Estimated by a model fitted to DFT

When Pm-3m Ni3Si(110) on Fm-3m AgBr(100) is calculated with surrogate r²SCAN+rVV10 (remark: this method failed a lab check: work of separation), the work of separation is 1.6 J/m^2.

When hexagonal Ti5Si3(0001) deposited on hexagonal Tc(0001) is calculated with surrogate r²SCAN+rVV10, the work of separation is 4.9 J/m^2.